Estimated by a model fitted to DFT

When a film of tantalum(100) (Im-3m) on beryllium(0001) (P6$_3$/mmc) is calculated with ML-r2SCAN+rVV10, the work of separation W$_{sep}$ is 3.66 J/m2.